Task: estimate the ML-DFT-r2SCAN result for the (10-1) facet of Mo3InO6 (No. 11).
Answer: surface energy 0.47 J m-2

Q: What does ML-DFT-r2SCAN give for the (021) facet of Ga2NiMg (No. 63)?
A: The surface energy is 1.17 J m-2.